Machine-learning estimates, not calculations

## monoclinic HfO2 (space group P21/c), first-neighbour pair formed by Te on the O sublattice and a vacancy left by a missing Hf atom
ML-predicted HSE06 results
binding energy (positive if they attract) (Te_O(0) + v_Hf(0) → Te_O–v_Hf(0)): 6.75 eV

## 3C-SiC (space group F-43m), nearest-neighbour pair of substitutional O on the C site and Te substituting for Si
ML-HSE06 results
pair binding energy for a Fermi level at the conduction band's bottom: 1.97 eV

## theta-Al2O3, Fe on Al's site next to In on Al's site
ML-estimated HSE06 results
binding energy for all-neutral constituents: 0.02 eV